{"compound": "Rh(001) on TaN-ended Ta2N(11−21) (ε-Fe2N structure)", "method": "ML-r2SCAN+rVV10", "remark": "this method failed a lab check", "reversible work per unit area to separate the interface into two free surfaces [J m⁻²]": 5.32}